Surrogate-model predictions (not calculations):

formula  symmetry  theory  ΔH_f [eV atom⁻¹]
monoclinic CsNi(SGeN)3  P2_1/c, No. 14  ML-r2SCAN meta-GGA  -0.44